Surrogate-model predictions for possibly hypothetical materials (not calculations)

Calculations on ordered CsTa0.5Nb0.5OF4 (C2) with ML-r2SCAN (remark: without LO-TO splitting) yield a highest-frequency Γ mode without LO–TO splitting of 990 cm-1.
Calculations on C15H15FP2O3 (P-1) with ML-r²SCAN+rVV10 yield an effective hole mass of 11 m0.
Calculations on Fm-3m ZrC(100) on Ia-3 Sc2O3(100) with ML-r²SCAN+rVV10 (remark: this method failed a lab check) yield a work of interfacial separation of 1.2 J/m^2.
With ML-r²SCAN+U and HSE06, we obtain for KFeF4 (Cmcm) an ε(0) of 8.